# ML estimates for materials that may not exist

Q: What does ML-r2SCAN give for Ba7TaSi2N9 [P-1, #2]?
A: The Debye characteristic temperature is 281 K.

Task: estimate the ML-r2SCAN result for Sr6PuHf3Nb2O18 [P3].
Answer: Debye characteristic temperature 462 K

Task: estimate the ML-r2SCAN result for MgCo2SnO6 [R3, #146].
Answer: Debye characteristic temperature 668 K

Q: What does ML-r2SCAN+rVV10 give for MgSnSb2 [P-4m2, #115]?
A: The Debye characteristic temperature is 198 K.

Task: estimate the ML-r2SCAN result for HfMn14Nb7Al12 [P6/mmm].
Answer: Debye characteristic temperature 502 K

Q: What does ML-r2SCAN give for Hf7ZrO16 [P1, #1]?
A: The Debye characteristic temperature is 508 K.

Task: estimate the ML-r2SCAN+rVV10 result for Ba3SSe2 [Immm, #71].
Answer: Debye characteristic temperature 228 K

Q: What does ML-r2SCAN give for LaRhSnGa2 [P4/nmm, #129]?
A: The Debye characteristic temperature is 242 K.

Q: What does ML-r2SCAN give for LaPt2In [P63/mmc, #194]?
A: The Debye characteristic temperature is 206 K.

Task: estimate the ML-r2SCAN result for Ti7ZrN8 [Fm-3m, #225].
Answer: Debye characteristic temperature 894 K

Q: What does ML-r2SCAN give for ThTi11ZnN8 [C2/m, #12]?
A: The Debye characteristic temperature is 631 K.

Task: estimate the ML-r2SCAN result for LaCu2Ga6 [P4/mmm, #123].
Answer: Debye characteristic temperature 280 K

Task: estimate the ML-r2SCAN result for U12AlIn3 [P21, #4].
Answer: Debye characteristic temperature 221 K

Q: What does ML-r2SCAN give for VGa2 [P6222]?
A: The Debye characteristic temperature is 461 K.

Q: What does ML-r2SCAN give for KSc2Te4 [P2/m]?
A: The Debye characteristic temperature is 173 K.

Task: estimate the ML-r2SCAN result for Hf2Ga2RhIrAl2 [P-4m2, #115].
Answer: Debye characteristic temperature 311 K